## β-Ga1.25Al0.75O3/β-Ga0.75Al1.25O3, (010) orientation, at the in-plane lattice constant of β-Al0.5In0.5GaO3
an ML model of a dielectric-dependent hybrid + SOC results
remark: this method failed a lab check
valence band offset of the first layer with respect to the second layer: 0.11 eV

## NaNbO3/CaHfO3, (001) orientation, at the in-plane lattice constant of LaAlO3
an ML model of a dielectric-dependent hybrid + SOC results
remark: this method failed a lab check
valence band offset of the first layer with respect to the second layer: 0.09 eV

## β-Al1.5In0.5O3/β-Al0.75In0.5Ga0.75O3 on β-AlIn0.25Ga0.75O3(−201)
an ML model of a dielectric-dependent hybrid + SOC results
remark: this method failed a lab check
valence band offset of the first layer with respect to the second layer: -0.35 eV

## NaSbO3/BaGe0.5Ti0.5O3, (001) orientation, at the in-plane lattice constant of RbTa0.5Sb0.5O3
an ML model of a dielectric-dependent hybrid + SOC results
remark: this method failed a lab check
valence band offset of the first layer with respect to the second layer: -0.72 eV

## β-Ga0.5Al1.5O3/β-Al0.75In0.5Ga0.75O3, (010) orientation, at the in-plane lattice constant of β-In0.5Ga1.5O3
an ML model of a dielectric-dependent hybrid + SOC results
remark: this method failed a lab check
valence band offset of the first layer with respect to the second layer: -0.11 eV

## PbTi0.75Sn0.25O3/Ag0.5K0.5TaO3, (001) orientation, at the in-plane lattice constant of SrTiO3
an ML model of a dielectric-dependent hybrid + SOC results
remark: this method failed a lab check
valence band offset of the first layer with respect to the second layer: 0.75 eV

## β-Ga1.25Al0.75O3/β-In0.5Al1.5O3, (001) orientation, at the in-plane lattice constant of β-Ga2O3
an ML model of a dielectric-dependent hybrid + SOC results
remark: this method failed a lab check
valence band offset of the first layer with respect to the second layer: 0.21 eV

## SrZr0.25Ti0.75O3/KTaO3 on La0.5Bi0.5Al0.5Sc0.5O3(001)
an ML model of a dielectric-dependent hybrid + SOC results
remark: this method failed a lab check
valence band offset of the first layer with respect to the second layer: 0.21 eV